Surrogate-model predictions

formula & functional & remark & work of separation W_sep [J/m^2] \\
\hline
R-3m HgIn(01-12) on R-3m As(0001) & surrogate r2SCAN+rVV10 & - & 0.6 \\
α-V₃S(110) on cubic RbAu(110) & surrogate r2SCAN+rVV10 & this method failed a lab check: work of separation & 1.1 \\
monoclinic SrSiO₃(101̄) on monoclinic SrGeO₃(101̄) & surrogate r2SCAN+rVV10 & - & 1.2 \\
cubic Cu₃Au(100) on cubic PdCu₃(111) & surrogate r2SCAN+rVV10 & - & 3.5 \\
Imm2 Cu2SnTe3(010) on P-3m1 Ti2O(10-10) & surrogate r2SCAN+rVV10 & - & 2.6 \\
α-Cr₂O₃(0001) on trigonal CaMg₂Bi₂(0001) & surrogate r2SCAN+rVV10 & - & 2.8 \\
rhombohedral RbDyO₂(0001) on 4H SiC(0001)A & surrogate r2SCAN+rVV10 & - & 0.5 \\
hexagonal Hf(101̄0) on PbFCl-type LaSF(001) & surrogate r2SCAN+rVV10 & this method failed a lab check: work of separation & 1.8 \\
Pm-3m TiRe(111) on C2/m As2Te3(001) & surrogate r2SCAN+rVV10 & this method failed a lab check: work of separation & 3.8 \\
Fm-3m PbTe(110) on F-43m BP(100) & surrogate r2SCAN+rVV10 & - & 0.8 \\
Fm-3m Ba2MgWO6(111) on P63/mmc MoS2(0001) & surrogate r2SCAN+rVV10 & - & 0.5 \\
Pm-3m SrTiO3(100) on Cmcm Sr2Ta2O7(010) & surrogate r2SCAN+rVV10 & - & 1.4 \\